Provenance: each value below was estimated by a machine-learned model emulating the named method, and none was calculated or measured. Some random noise has been added.

The pairing energy for neutral defects (positive = bound) for a nearest-neighbor W$_{Ga}$–Ta$_{Ga}$ pair in zinc-blende GaSb, according to ML-HSE, is 0.3 eV.
Q: What is the ML-HSE binding energy of the complex (positive means attraction) for neutral defects for Ga_Ti-Zn_i in rutile (titanium(IV) oxide)? A: 3.7 eV.
In the ML-HSE description of the ($\mathrm{Ti_{i}}$ + $\mathrm{O_{i}}$) complex in zincblende ZnS (#216), the complex binding energy for neutral pair from neutral constituents (positive means attraction) is 4.7 eV.
Note on interstitial Au next to interstitial F in zinc-blende InP (F-43m): binding energy (neutral pair from neutral constituents, positive means attraction) with ML-HSE is 1.4 eV.
In ML-HSE, the Eb (neutral pair from neutral constituents, energy cost of separating the pair) associated with Al-site Li complexed with an interstitial Co atom in alpha-Al2O3 is about 8.20 eV.
